Surrogate-model predictions

When the LuIr2 (110)/AgInTe2 (110) interface is calculated with surrogate r2SCAN+rVV10 (remark: this method failed a lab check: work of separation), the work of separation per unit area is 2.33 J m-2.

We ran surrogate r2SCAN+rVV10 on the Cu15Si4 (100)/LaTe (100) interface and found that its work of separation per unit area is 1.72 J m-2.

We ran surrogate r2SCAN+rVV10 on the MoP (0001)/MnPt (101) interface and found that its work of separation per unit area is 4.29 J m-2.

When the TiAl (110)/InN (10-10) interface is calculated with surrogate r2SCAN+rVV10 (remark: this method failed a lab check: work of separation), the work of separation per unit area is 2.58 J m-2.

When the LaZn (100)/KLaTe2 (11-20) interface is calculated with surrogate r2SCAN+rVV10 (remark: this method failed a lab check: work of separation), the work of separation per unit area is 0.92 J m-2.

We ran surrogate r2SCAN+rVV10 on the Pt2Si (112)/Cu (110) interface and found that its work of separation per unit area is 2.93 J m-2.

We ran surrogate r2SCAN+rVV10 on Pmmn Cu3Ge(100) on Cmcm KCuO2(010) (remark: this method failed a lab check: work of separation) and found that its work of separation per unit area is 0.32 J m-2.

When the WSi2 (110)/PdCu3 (111) interface is calculated with surrogate r2SCAN+rVV10, the work of separation per unit area is 3.75 J m-2.

When the TbAs (100)/Ta (110) interface is calculated with surrogate r2SCAN+rVV10, the work of separation per unit area is 2.63 J m-2.

When the interface between In (101) and PtSi (210) (MnP structure) is calculated with surrogate r2SCAN+rVV10 (remark: this method has passed no lab check, and failed one on pairs that react), the interface separation energy is 1.6 J m-2.

When the SnTe (111)/BeO (10-10) interface is calculated with surrogate r2SCAN+rVV10, the work of separation per unit area is 0.31 J m-2.

We ran surrogate r2SCAN+rVV10 on the TaIr3 (110)/tetragonal YSi2 (001) interface and found that its work of separation per unit area is 5.4 J m-2.